Si16.2Hf15.5Y2O66.3 glass | ML-r2SCAN (remark: a learned potential made the glass) | DC dielectric constant: 9.7
amorphous Mo44Ta20Si20Te16 oxide | ML-r2SCAN (remark: a learned potential made the glass) | DC dielectric constant: 13.0
amorphous Si67Y33 oxynitride with 58% N | ML-r2SCAN (remark: a learned potential made the glass) | DC dielectric constant: 12.0
amorphous B90Mg10 oxynitride with 50% N | ML-r2SCAN (remark: a learned potential made the glass) | DC dielectric constant: 5.27
amorphous Cu68Al21Te11 oxide | ML-r2SCAN (remark: a learned potential made the glass) | DC dielectric constant: 12.4
amorphous Ge42Se40Te18 | ML-r2SCAN (remark: a learned potential made the glass) | DC dielectric constant: 17.7
Zn33.3Si8.5In3.1O55.1 glass | ML-r2SCAN (remark: a learned potential made the glass) | DC dielectric constant: 10.9
amorphous In67W15Zn13Sn5 oxide | ML-r2SCAN (remark: a learned potential made the glass) | DC dielectric constant: 16.9
amorphous Hf74Zr20Mg6 oxide | ML-r2SCAN (remark: a learned potential made the glass) | DC dielectric constant: 20.0
Ta11.8Zr11.5Y6.4Mg4.1O66.2 glass | ML-r2SCAN (remark: a learned potential made the glass) | DC dielectric constant: 20.4
amorphous Nb48Ti18Se34 | ML-r2SCAN (remark: a learned potential made the glass) | DC dielectric constant: 18.7
GeTeS glass (atomic ratio Ge:Te:S = 24:15:61) | ML-r2SCAN (remark: a learned potential made the glass) | DC dielectric constant: 7.8
GeTeSe glass (atomic ratio Ge:Te:Se = 53:22:25) | ML-r2SCAN (remark: a learned potential made the glass) | DC dielectric constant: 25.5
amorphous Al52B48 oxynitride with 19% N | ML-r2SCAN (remark: a learned potential made the glass) | DC dielectric constant: 6.68
FeTiCH glass (atomic ratio Fe:Ti:C:H = 63:21:10:6, ρ = 2.386 g/cm³) | ML-r2SCAN (remark: a learned potential made the glass) | DC dielectric constant: 14.7
AsTeSe glass (atomic ratio As:Te:Se = 8:70:22) | ML-r2SCAN (remark: a learned potential made the glass) | DC dielectric constant: 30.3
Zr26.3Te7O66.7 glass | ML-r2SCAN (remark: a learned potential made the glass) | DC dielectric constant: 21.6
amorphous Ga14Si18Ta9As59 | ML-r2SCAN (remark: a learned potential made the glass) | DC dielectric constant: 15.6
SiNO glass (atomic ratio Si:N:O = 40:54:6, ρ = 2.909 g/cm³) | ML-r2SCAN (remark: a learned potential made the glass) | DC dielectric constant: 7.9
SiBN:H glass (15 at.% Si, 31 at.% B, 33 at.% N and 21 at.% H, ρ = 2.616 g/cm³) | ML-r2SCAN (remark: a learned potential made the glass) | DC dielectric constant: 9.1
Hf27.3La5.3Sr2.5O65 glass | ML-r2SCAN (remark: a learned potential made the glass) | DC dielectric constant: 19.3
B26.8Mg9.3Si2.8P1.6O59.3 glass | ML-r2SCAN (remark: a learned potential made the glass) | DC dielectric constant: 4.94
Hf15.7Y14.7Zr5.4O64.2 glass | ML-r2SCAN (remark: a learned potential made the glass) | DC dielectric constant: 20.1
Al24.7Ti9.9Y3.4O62 glass | ML-r2SCAN (remark: a learned potential made the glass) | DC dielectric constant: 13.7